Estimated by a model fitted to DFT

Q: What does ML-r²SCAN+rVV10 give for Sr$_2$Nb$_5$O$_9$ (001) (P4/mmm) on a CaF$_2$ (110) (Fm$\bar{3}$m) substrate (remark: this method failed a lab check: work of separation)?
A: The interfacial work of separation is 1.16 J m-2.

Q: What does ML-r²SCAN+rVV10 give for CuAu (001) (P4/mmm) on a RbHoO$_2$ (0001) (R$\bar{3}$m) substrate (remark: this method failed a lab check: work of separation)?
A: The interfacial work of separation is 0.5 J m-2.

Q: What does ML-r²SCAN+rVV10 give for ScSi (001) (Cmcm) on a Li$_3$PO$_4$ (100) (Pnma) substrate (remark: this method failed a lab check: work of separation)?
A: The interfacial work of separation is 1.06 J m-2.

Q: What does ML-r²SCAN+rVV10 give for Sr$_2$Nb$_5$O$_9$ (001) (P4/mmm) on an Ag (100) (Fm$\bar{3}$m) substrate?
A: The interfacial work of separation is 1.16 J m-2.

Q: What does ML-r²SCAN+rVV10 give for Cu$_3$Ge (001) (Pmmn) on a SrZnF$_4$ (101) (I4$_1$/a) substrate (remark: this method failed a lab check: work of separation)?
A: The interfacial work of separation is 0.73 J m-2.

Task: estimate the ML-r²SCAN+rVV10 result for I4/mcm Cr5B3(112) on Pnma BiCuS2(001) (remark: this method failed a lab check: work of separation).
Answer: interfacial work of separation 3.15 J m-2

Q: What does ML-r²SCAN+rVV10 give for NbTe$_4$ (110) (P4/mcc) on a La$_4$O$_4$Se$_3$ (110) (Amm2) substrate (remark: this method failed a lab check: work of separation)?
A: The interfacial work of separation is 0.67 J m-2.

Q: What does ML-r²SCAN+rVV10 give for TiAl (001) (P4/mmm) on a LaCuOSe (102) (P4/nmm) substrate (remark: this method failed a lab check: work of separation)?
A: The interfacial work of separation is 2.44 J m-2.

Q: What does ML-r²SCAN+rVV10 give for Ti$_3$AlN (110) (Pm$\bar{3}$m) on a ZrRu (110) (Pm$\bar{3}$m) substrate?
A: The interfacial work of separation is 4.19 J m-2.

Task: estimate the ML-r²SCAN+rVV10 result for Ta$_2$AlC (0001) (P6$_3$/mmc) on a LaPt$_2$ (111) (Fd$\bar{3}$m) substrate.
Answer: interfacial work of separation 3.75 J m-2

Task: estimate the ML-r²SCAN+rVV10 result for Pd (110) (Fm$\bar{3}$m) on a La$_2$Hf$_2$O$_7$ (110) (Fd$\bar{3}$m) substrate (remark: this method failed a lab check: work of separation).
Answer: interfacial work of separation 1.14 J m-2

Q: What does ML-r²SCAN+rVV10 give for PtTe$_2$ (0001) (P$\bar{3}$m1) on a Ta$_5$Ge$_3$ (110) (I4/mcm) substrate?
A: The interfacial work of separation is 1.91 J m-2.